{"compound": "La2Ni3 on Ge(110)", "method": "ML-r2SCAN meta-GGA", "interfacial energy [J m⁻²]": -1.6}
{"compound": "HfRu on top of BeTe(110)", "method": "ML-r2SCAN meta-GGA", "interfacial energy [J m⁻²]": 1.1}
{"compound": "VPt on top of InP(110)", "method": "ML-r2SCAN meta-GGA", "interfacial energy [J m⁻²]": 0.7}
{"compound": "CaAl2 on GaAs(110)", "method": "ML-r2SCAN meta-GGA", "interfacial energy [J m⁻²]": -0.2}
{"compound": "TiB on ZnS(001)", "method": "ML-r2SCAN meta-GGA", "interfacial energy [J m⁻²]": 0.7}
{"compound": "HfRu on GaP(110)", "method": "ML-r2SCAN meta-GGA", "interfacial energy [J m⁻²]": 0.9}
{"compound": "Rh₂Sn on top of AlP(110)", "method": "ML-r2SCAN meta-GGA", "interfacial energy [J m⁻²]": 0.4}
{"compound": "ScGe on top of GaN(0001̄)", "method": "ML-r2SCAN meta-GGA", "interfacial energy [J m⁻²]": 0.3}
{"compound": "W on AlAs(001)", "method": "ML-r2SCAN meta-GGA", "interfacial energy [J m⁻²]": 2.2}
{"compound": "Be on top of β-Ga₂O₃(2̄01)", "method": "ML-r2SCAN meta-GGA", "interfacial energy [J m⁻²]": -3.8}
{"compound": "ScNi2 on AlGaSb2(001)", "method": "ML-r2SCAN meta-GGA", "interfacial energy [J m⁻²]": 0.4}
{"compound": "YB₁₂ on top of 3C-SiC(001)", "method": "ML-r2SCAN meta-GGA", "interfacial energy [J m⁻²]": 2.1}
{"compound": "LaPb₃ on top of Si(110), with interfacial Ir", "method": "ML-r2SCAN meta-GGA", "interfacial energy [J m⁻²]": 0.3}
{"compound": "LuB2 on diamond(110)", "method": "ML-r2SCAN meta-GGA", "interfacial energy [J m⁻²]": 4.3}
{"compound": "LaCo₅ on top of AlAs(001)", "method": "ML-r2SCAN meta-GGA", "interfacial energy [J m⁻²]": 0.2}
{"compound": "NbIr on top of Si(001)", "method": "ML-r2SCAN meta-GGA", "interfacial energy [J m⁻²]": 0.2}
{"compound": "TiSb₂ on top of InAs(110)", "method": "ML-r2SCAN meta-GGA", "interfacial energy [J m⁻²]": 0.8}
{"compound": "ScNi on β-Ga2O3(010)", "method": "ML-r2SCAN meta-GGA", "interfacial energy [J m⁻²]": -3.0}
{"compound": "Pb on top of H-terminated diamond(111)", "method": "ML-r2SCAN meta-GGA", "interfacial energy [J m⁻²]": -0.7}
{"compound": "La₅Si₃ on top of α-Ga₂O₃(0001)", "method": "ML-r2SCAN meta-GGA", "interfacial energy [J m⁻²]": -4.4}
{"compound": "PtCoO₂ on top of Ga₂AsSb(001)", "method": "ML-r2SCAN meta-GGA", "interfacial energy [J m⁻²]": -2.0}
{"compound": "Sc on top of β-Ga₂O₃(100)", "method": "ML-r2SCAN meta-GGA", "interfacial energy [J m⁻²]": -6.8}
{"compound": "CuAl₂ on top of GaN(0001̄)", "method": "ML-r2SCAN meta-GGA", "interfacial energy [J m⁻²]": -0.6}
{"compound": "Sc₃RuC₄ on top of ZnS(001)", "method": "ML-r2SCAN meta-GGA", "interfacial energy [J m⁻²]": -0.9}
{"compound": "YPt3 on 6H-SiC(000-1)", "method": "ML-r2SCAN meta-GGA", "interfacial energy [J m⁻²]": 0.9}
{"compound": "ScNi₂Ga on top of Si(110), with interfacial Se", "method": "ML-r2SCAN meta-GGA", "interfacial energy [J m⁻²]": -0.1}
{"compound": "ErGa₃ on top of GaN(0001)", "method": "ML-r2SCAN meta-GGA", "interfacial energy [J m⁻²]": 0.8}
{"compound": "W₅Si₃ on top of β-Ga₂O₃(001)", "method": "ML-r2SCAN meta-GGA", "interfacial energy [J m⁻²]": 1.5}
{"compound": "HfSi₂ on top of O-terminated diamond(001)", "method": "ML-r2SCAN meta-GGA", "interfacial energy [J m⁻²]": -4.3}
{"compound": "PdCoO₂ on top of AlGaN₂(101̄0)", "method": "ML-r2SCAN meta-GGA", "interfacial energy [J m⁻²]": -0.9}
{"compound": "Er₅Si₃ on top of Si(001), with interfacial O", "method": "ML-r2SCAN meta-GGA", "interfacial energy [J m⁻²]": -0.6}
{"compound": "WGe₂ on top of InAlP₂(110)", "method": "ML-r2SCAN meta-GGA", "interfacial energy [J m⁻²]": 1.2}